cobalt nickel oxide CoNiO2 (R-3m), oxygen vacancy (V_O) diffusion, path: the easiest; ML-r2SCAN+U on a learned potential's paths; E_mig: 2.57 eV
Lu gate electrode on a-Al2O3, interfacial oxygen 4.5 nm⁻²; ML-r²SCAN (remark: a learned potential made the glass; this method failed a lab check); gate electrode EWF: 3.29 eV
intermetallic Ca3Au2In (P4/mmm); ML-r²SCAN; G: 23.5 GPa
Re(0001) (P63/mmc) with an Ag3Sn(100) (Pmmn) overlayer; ML-r2SCAN+rVV10 (remark: this method failed a lab check); interface separation energy: 3.01 J/m2
intermetallic BaAg6Sn2 (P4/mmm), (113) face; ML-r2SCAN+rVV10; vacuum work function: 3.89 eV
InSe(0001) (R3m) on top of Ga2Te5(100) (I4/m); ML-r2SCAN+rVV10 with HSE06 band edges; barrier height for holes going from the film to the substrate: 0.34 eV
Zr4VC4 (I4/m), (110) surface; ML-r²SCAN; vacuum work function: 2.90 eV
FeB4O7 (P21/m), neutral iron monovacancy, Fe-rich conditions; ML-r2SCAN+U; defect formation energy: 3.07 eV
intermetallic In5Bi6 (Fm-3m); ML-r2SCAN+rVV10; K0: 46.8 GPa
InAsSb (12.5% Sb)/In0.4375Al0.5625As0.6875Sb0.3125 heterojunction, pseudomorphic on GaSb(001); ML-HSE06 + SOC (remark: this method failed a lab check); barrier height for electrons going from the first layer to the second layer: 0.79 eV
Ti(11-20)/1L Sb2Te3 contact; ML-r2SCAN+rVV10 with HSE06 band edges (remark: this method failed a lab check); Ec − EF at the interface: -0.04 eV
TiZn2 on c-BN(001); ML-r²SCAN; interface energy: 3.10 J/m2
yttrium indium carbide Y2InC (P63/mmc), In and Y on each other's sites, charge: 0; ML-r²SCAN; formation energy of a pair of neighbouring anti-site defects: 3.61 eV
GaAs(100)/ErPt3 interface; ML-r²SCAN; interface energy: 0.41 J/m2
CsSrPO4 (P21/m), (10-3) face; ML-r²SCAN; surface energy σ: 0.32 J/m2
intermetallic V4Nb5Cr (P4/mmm); ML-r²SCAN; estimated bandgap energy: 0.00 eV